# Values estimated by a neural network for known or invented materials (not simulated directly)

1. GaCa3P3 (space group No. 62): ML-r²SCAN+rVV10 effective hole mass 0.63 mₑ
2. Si20Pb10Se3F21 (space group No. 12): ML-r²SCAN+rVV10 effective hole mass 0.83 mₑ
3. CaZnBr4 (space group I41/a): ML-r²SCAN+rVV10 effective hole mass 2.37 mₑ
4. C8H4F4N2O4 (space group No. 15): ML-r²SCAN+rVV10 effective hole mass 7.5 mₑ
5. K3PO3F2 (space group Fmm2): ML-DFT-r2SCAN effective hole mass 10.6 mₑ
6. Cs3Rb2NaCl6 (space group C2/m): ML-r²SCAN+rVV10 effective hole mass 5.3 mₑ
7. Ta6Rb3N11 (space group No. 213): ML-DFT-r2SCAN effective hole mass 2.72 mₑ
8. K2HfCr3O12 (space group R-3m): ML-DFT-r2SCAN effective hole mass 4.7 mₑ
9. FeMnI2Cl4 (space group No. 1): ML-r²SCAN+U+rVV10 effective hole mass 2.29 mₑ
10. H5O7LuP2 (space group No. 186): ML-r²SCAN+rVV10 effective hole mass 3.11 mₑ
11. CdTi4CaO10 (space group No. 110): ML-DFT-r2SCAN effective hole mass 2.64 mₑ
12. SnLi2BaSe3S (space group No. 1): ML-r²SCAN+rVV10 effective hole mass 0.94 mₑ